crystal; symmetry; theory; mean interband ε2 from 800 to 2500 nm
ScHf4Co5As5; No. 160; ML-r2SCAN; 11.5
Mn2IrNi; No. 139; ML-r2SCAN; 35.1
Sr2Ca4YZr3Sc2Bi12; No. 123; ML-r2SCAN+rVV10; 13.6
Ca14Ta2Co13MoAu4; Cmmm; ML-r2SCAN; 29.9
NbCrFe3N5; No. 121; ML-r2SCAN; 24.4
Pd6Ag5As; No. 71; ML-r2SCAN; 40.0
Sr2CoCuSc4; No. 166; ML-r2SCAN; 29.8
Pd8Pt2Cu; No. 12; ML-r2SCAN; 65.5
BaAlSi; No. 187; ML-r2SCAN; 8.5
BaNi2Sb2; P4/nmm; ML-r2SCAN; 23.5
Pt2Mo; Fmmm; ML-r2SCAN; 49.7
NaInO; No. 64; ML-r2SCAN+rVV10; 7.9